A machine-learned model estimated all of the following values to approximate the stated functional; they are not calculations or measurements. Some random noise has been added.

Going by estimated r²SCAN, the interface segregation energy (lowest-energy interface site minus semiconductor bulk site) for Sb on the Si sublattice at the interface between V₃Ge (relaxed from COD 1538974) and SiGe(100) (remark: an idealized interface) should be -1.1 eV.
The value we adopt for the estimated r²SCAN interface segregation energy (referenced to the dopant inside the semiconductor, negative if the best interface site attracts it) of the EuSi₂ (ThSi2 type)/Si(110) heterointerface hosting the Be-on-Si substitution (remark: an idealized interface) is about -2.1 eV.
The estimated r²SCAN functional places the segregation energy per dopant atom for N occupying one Si site at the Cr (bcc)/Si(111) interface (remark: an idealized interface) at -1.9 eV.
Evaluating the segregation energy (final minus initial energy as the dopant leaves the semiconductor interior for the best interface site) for the As_Si substitutional defect at the interface of Si(111) with an overlayer of Y₃Ge₅ (remark: an idealized interface) with estimated r²SCAN gives -0.6 eV.
Estimated interfacial segregation energy for the W interstitial at the Ge(100) face beneath a layer of amorphous Tm₀.₉Zn₀.₁O₁.₄₅ (remark: an idealized interface; a learned potential made the glass) (estimated r²SCAN): about -7.8 eV.
For the segregation energy of a single Ti interstitial at the plane of contact between LaGe (relaxed from COD 7222537) and Si(100) (remark: an idealized interface), estimated r²SCAN yields -1.8 eV.
For YS on Si(111) with one W atom in an interstitial position at the interface (remark: an idealized interface), we find the estimated r²SCAN interfacial dopant segregation energy to be -0.75 eV.
The estimated r²SCAN data give the best-site segregation energy (interface minus semiconductor interior) for Si substituting for Ge at the plane of contact between V and Ge(100) (remark: an idealized interface) as about -0.40 eV.
The estimated r²SCAN segregation energy (best interface site versus semiconductor bulk, negative values favour pile-up) for the Sn-on-Si substitution at the boundary between SiGe(100) and a film of amorphous Dy₂O₃ (remark: an idealized interface; a learned potential made the glass) is -0.3 eV.
Estimated r²SCAN puts the bulk-to-interface transfer energy (dopant energy at the best interface site minus that in the semiconductor) for the amorphous Zr₀.₇La₀.₃O₁.₈₅/Si(100) interface with an extra Li atom between lattice sites (remark: an idealized interface; a learned potential made the glass) at -1.6 eV.
